Estimates for ideal, clean interfaces

[estimated r2SCAN+rVV10] Fm-3m Co2FeAl(110) on Pa-3 CoS2(100): separation work = 2.43 J m⁻²
[estimated r2SCAN+rVV10] VIr3(111)/LaZn(110) interface: separation work = 3.58 J m⁻²
[estimated r2SCAN+rVV10] Pm-3m LaZn(110) on Pm-3m PrHg(111): separation work = 1.77 J m⁻²
[estimated r2SCAN+rVV10] WSi2(101)/YNi2(111) interface: separation work = 3.78 J m⁻²
[estimated r2SCAN+rVV10] Sr2Ru3O10(100)/Ni5Ge3(110) interface: separation work = 1.88 J m⁻²
[estimated r2SCAN+rVV10] Re-terminated ReB2(0001) with a Mo(110) overlayer (remark: this method has passed no lab check, and failed one on pairs that react): ideal work of separation (W_sep) = 6.46 J m⁻²
[estimated r2SCAN+rVV10] Fm-3m ThGe(100) on Pm-3m SrMg(100): separation work = 1.56 J m⁻²
[estimated r2SCAN+rVV10] Ba3SnO(110)/Gd2O3(110) interface (remark: this method failed a lab check: work of separation): separation work = 1.27 J m⁻²
[estimated r2SCAN+rVV10] TaSi2(10-10)/BaO(100) interface (remark: this method failed a lab check: work of separation): separation work = 1.94 J m⁻²
[estimated r2SCAN+rVV10] t-HfO2(100)/Sb2TeSe2(0001) interface: separation work = 0.48 J m⁻²
[estimated r2SCAN+rVV10] Pm-3m TiRu(110) on I-42d CuAlS2(110) (remark: this method failed a lab check: work of separation): separation work = 2.28 J m⁻²
[estimated r2SCAN+rVV10] V3Ge(110)/Ba2ZnSb2(010) interface (remark: this method failed a lab check: work of separation): separation work = 1.7 J m⁻²
[estimated r2SCAN+rVV10] Ag3Sn(100)/PbSb2O6(11-20) interface (remark: this method failed a lab check: work of separation): separation work = 1.13 J m⁻²
[estimated r2SCAN+rVV10] PtS(100)/cubic CdS(110) interface: separation work = 1.02 J m⁻²
[estimated r2SCAN+rVV10] brookite-structured TiO2(001) with a Pd(001) overlayer (remark: this method failed a lab check: a work of adhesion's change between two substrates): ideal work of separation (W_sep) = 1.22 J m⁻²
[estimated r2SCAN+rVV10] body-centered cubic W(110)/Sc2C(10-10) interface: separation work = 3 J m⁻²
[estimated r2SCAN+rVV10] Pd16S7(110)/CoSi(110) interface: separation work = 3.35 J m⁻²
[estimated r2SCAN+rVV10] rhombohedral LaAlO3(10-14)/LaFeO3(100) interface: separation work = 3.35 J m⁻²
[estimated r2SCAN+rVV10] Cmc21 WP2(021) on Fm-3m TiC(100): separation work = 1.63 J m⁻²
[estimated r2SCAN+rVV10] I4/mcm Zr2Ni(110) on Fm-3m TaC(100): separation work = 3.11 J m⁻²
[estimated r2SCAN+rVV10] Pm-3m TbHg(100) on P4/mmm NbIr(100): separation work = 3.77 J m⁻²
[estimated r2SCAN+rVV10] NiGe(111) with a Ce(111) overlayer (remark: this method has passed no lab check, and failed one on pairs that react): ideal work of separation (W_sep) = 2.87 J m⁻²
[estimated r2SCAN+rVV10] HfRu(111)/TiGa3(101) interface: separation work = 4.31 J m⁻²
[estimated r2SCAN+rVV10] MoB2(10-11)/YGe3(001) interface: separation work = 3.22 J m⁻²